Estimates, from a fitted model

Columns: ML-estimated high-frequency dielectric constant; ML-estimated static relative permittivity; ML-estimated band gap [eV]; ML-estimated formation energy [eV/atom]; ML-estimated bulk modulus B [GPa]
MnCaF₆ 2.19, 5.4, 3.33, -3.2, 20.0
SrGdTaMnO7 5.01, 31.4, 2.42, -3.1, 160
HgAg₂SiS₄ 6.2, 11.6, 2.20, -0.42, 58
InTiO3 4.99, 23.2, 2.38, -2.6, 102
Pd0.8Pt0.2Se2 17.9, 20.9, 0.57, -0.31, 49.7